formula; symmetry; method; plasma frequency ω_p [eV]
Nb10TeS3; P4mm; ML-r2SCAN+rVV10; 3.27
Mn5VC; Cmcm, no. 63; ML-r²SCAN; 2.23
GeSb3Te6; P21/m; ML-r²SCAN; 1.62
Sr2PdGa; P4/nmm, no. 129; ML-r2SCAN+rVV10; 3.23